ML-r²SCAN+rVV10 predicts that a tetragonal HgI2(001)/trigonal SiO2(10-10) junction, fit 3 has an interface dipole of -1.77 eV.

ML-r²SCAN gives ScNbZn4 [P4/mmm] a highest plasma frequency of 4.43 eV.

ML-r²SCAN+U gives the (110) surface of Cu2Mn2SnO8 [C2/m] a filled surface states above valence top of 0.211 eV.

ML-r²SCAN gives PtIr2Rh [C2/m] a lowest plasma frequency of 7.13 eV.

ML-r²SCAN+rVV10 and r²SCAN gives Ca4Te3S [P-43m] a largest longitudinal d of 18.6 pC/N.

ML-r²SCAN+rVV10 with HSE06 band edges predicts that Fm-3m HfN(100) on P21/c HfO2(11-1) (remark: this method failed a lab check) has a hole barrier of 4.73 eV.

ML-r²SCAN predicts that Nb7Ge [Cmcm] has a mean interband ε2 from 800 to 2500 nm of 63.1.

ML-r²SCAN and HSE06 gives Cu6Cs12Si4GeO20 [P-1] a birefringence of 0.045.